{"formula": "ZrMo7N8", "sg": "#156", "case": "Mo–Zr antisite pair, charge: 0", "xc": "ML-DFT-r2SCAN", "formation energy of a close antisite pair [eV]": -0.02}
{"formula": "BaTiAs2", "sg": "#166", "case": "Ti–Ba antisite pair, charge: 0", "xc": "ML-DFT-r2SCAN", "formation energy of a close antisite pair [eV]": 3.35}
{"formula": "PtP2", "sg": "C2/c", "case": "Pt and P on each other's sites, charge: 0", "xc": "ML-DFT-r2SCAN", "formation energy of a close antisite pair [eV]": 3.28}
{"formula": "Na3Co2Cr2As2O5", "sg": "#139", "case": "Cr–Co antisite pair, charge: 0", "xc": "ML-DFT-r2SCAN", "formation energy of a close antisite pair [eV]": 1.89}
{"formula": "CaMnSb3", "sg": "Pbcm", "case": "Ca and Mn on each other's sites, charge: 0", "xc": "ML-DFT-r2SCAN", "formation energy of a close antisite pair [eV]": 1.35}
{"formula": "NbMnP", "sg": "#62", "case": "Mn–Nb antisite pair, charge: 0", "xc": "ML-DFT-r2SCAN", "formation energy of a close antisite pair [eV]": 1.73}
{"formula": "BaSc5Zn4", "sg": "#123", "case": "Ba–Sc antisite pair, charge: 0", "xc": "ML-DFT-r2SCAN", "formation energy of a close antisite pair [eV]": 1.67}
{"formula": "HgGaPS", "sg": "#160", "case": "Hg–Ga antisite pair, charge: 0", "xc": "ML-r²SCAN+rVV10", "formation energy of a close antisite pair [eV]": 1.01}
{"formula": "La2AgSb4", "sg": "P-4m2", "case": "Sb and La on each other's sites, charge: 0", "xc": "ML-r²SCAN+rVV10", "formation energy of a close antisite pair [eV]": 2.86}
{"formula": "YHfCu10", "sg": "#47", "case": "Y–Cu antisite pair, charge: 0", "xc": "ML-DFT-r2SCAN", "formation energy of a close antisite pair [eV]": 2.46}
{"formula": "ScAl7N8", "sg": "Cm", "case": "Al and Sc on each other's sites, charge: 0", "xc": "ML-DFT-r2SCAN", "formation energy of a close antisite pair [eV]": -0.69}
{"formula": "In3Al2Sn2", "sg": "#71", "case": "Al–Sn antisite pair, charge: 0", "xc": "ML-DFT-r2SCAN", "formation energy of a close antisite pair [eV]": 0.10}